Provenance: each value below was estimated by a machine-learned model emulating the named method, and none was calculated or measured. Some random noise has been added.

For reference, the surrogate r²SCAN+rVV10 relaxed work of adhesion for the interface between In(101) and Al-terminated Ta₂AlC(0001) containing fluorine at 11.2 atoms per nm² (remark: this method has passed no lab check, and failed one on pairs that react) is 0.9 J/m².
For Ta(110) on YOF(0001) with 8.1e14 atoms/cm² of sulfur trapped beneath the film (remark: this method failed a lab check: a work of adhesion's change between two substrates), the relaxed work of adhesion expected from surrogate r²SCAN+rVV10 is about 0.4 J/m².
At the surrogate r²SCAN level, the relaxed film-substrate work of separation for an interface holding 4.0e14 chlorine atoms per square centimetre between Ir(111) and Ta₂O₅(111) (remark: not checked against measurements) is 0.0 J/m².
The entry for the Co(0001)/WSi₂(001) interface with 1.3e15 atoms/cm² of manganese (remark: this method has passed no lab check, and failed one on pairs that react) records the surrogate r²SCAN+rVV10 interfacial work of separation (both surfaces relaxed, impurity retained by the one that binds it more strongly) as about 4.7 J/m².
Method: surrogate r²SCAN; property: separation energy per unit area (after relaxation, impurity kept on the side that minimizes the energy); structure: the Ag(111)/Ru-terminated RuSi(111) interface with a sheet density of 6.8e14 chlorine atoms per cm² (remark: not checked against measurements); value: 0.5 J/m².
The entry for Mo(110) on Sr-terminated SrZrO₃(101) with sulfur at a coverage of 0.67 ML trapped beneath the film (remark: this method failed a lab check: a work of adhesion's change between two substrates) records the surrogate r²SCAN+rVV10 relaxed work of adhesion as about 0.9 J/m².
In the surrogate r²SCAN description of In(101) on polar orthorhombic hafnia-structured HfO₂(100) with a sheet density of 6.6e14 nitrogen atoms per cm² trapped beneath the film (remark: not checked against measurements), the relaxed separation energy per unit area is about 1.0 J/m².
Going by surrogate r²SCAN, the impurity-modified work of separation for NaTaO₃(010) covered first with a sheet density of 1.2e15 fluorine atoms per cm² and then with Cu(111) (remark: not checked against measurements) should be 0.9 J/m².
When Ce(001) bonded to Ta₂C(011̄2) with sulfur at a coverage of 2/3 ML in between (remark: this method has passed no lab check, and failed one on pairs that react) is treated with surrogate r²SCAN+rVV10, the relaxed separation work (lower of the values for leaving the impurity on the film or on the substrate) is 2.3 J/m².
This section concerns K(110) on PtSi(210) with titanium at 5.5 atoms per nm² where the two meet (remark: this method has passed no lab check, and failed one on pairs that react), whose relaxed work of separation (impurity left on the energetically preferred surface) in surrogate r²SCAN+rVV10 is 0.8 J/m².
What does surrogate r²SCAN+rVV10 give for the interfacial work of separation (both surfaces relaxed, impurity retained by the one that binds it more strongly) of the Ca(111)/ScB₂(101̄1) interface with 1.0e15 atoms/cm² of sulfur (remark: this method has passed no lab check, and failed one on pairs that react)? 1.06 J/m².
When B-terminated W₂B(001) coated with Tl(0001), with chlorine at a dose of 9.7e14 cm^-2 at the boundary (remark: this method has passed no lab check, and failed one on pairs that react) is treated with surrogate r²SCAN+rVV10, the work of separation is about 0.49 J/m².
The value we adopt for the surrogate r²SCAN work of separation (relaxed separated slabs minus the joined interface, per unit area, with the impurity on its preferred side) of Ag(111) bonded to Ni₂Si(210) with hydrogen at an areal density of 13.7 nm^-2 in between (remark: not checked against measurements) is 0.8 J/m².
Evaluating the impurity-modified work of separation for La₂SiO₅(100) covered first with oxygen at 0.33 monolayer coverage and then with Sb(0001) (remark: this method failed a lab check: a work of adhesion's change between two substrates) with surrogate r²SCAN+rVV10 gives 0.7 J/m².
Surrogate r²SCAN | Ni(111) on TaN-terminated ε-TaN-structured TaN(112̄1) with 1.9 atoms of nitrogen per square nanometre between them (remark: not checked against measurements) | work of separation (relaxed, with the impurity staying on whichever surface gives the lower energy) | 3.3 J/m²
What does surrogate r²SCAN give for the work of adhesion (energy per area to part the interface into relaxed surfaces, leaving the impurity where the energy is lower) of the Zn(0001)/NbB(111) stack with oxygen at 1/3 monolayer coverage between the layers (remark: not checked against measurements)? 0.82 J/m².
